However they are worded, all statements below give machine-learned estimates of the named method's results, not calculations or measurements. Some random noise has been added.

For a single C interstitial as a nearest neighbour of a single Zr atom replacing Si in SiC (P63mc), we find the surrogate HSE06 pair binding strength (energy by which the neutral pair lies below its separate neutral constituents) to be 0.55 eV.
According to surrogate r2SCAN, the relaxed work of separation (impurity left on the energetically preferred surface) for La(111) deposited over 10.5 atoms of S per square nanometre on Hf-ended aluminium diboride-type HfB2(0001) (remark: not checked against measurements) equals 1.91 J/m².
In this work, the trapping energy (energy released when the neutral cluster binds one more neutral interstitial) for a vacancy decorated with three In on adjacent substitutional sites in germanium after capturing one O atom in an interstitial position at the surrogate HSE06 level is about 2.33 eV.
The surrogate r2SCAN interfacial segregation energy (energy at the preferred interface site, taking the semiconductor interior as zero) for Mg on a host lattice site at the Si(110) face beneath a layer of Nb3Rh (relaxed from COD 1538197) (remark: an idealized interface) is -3.8 eV.
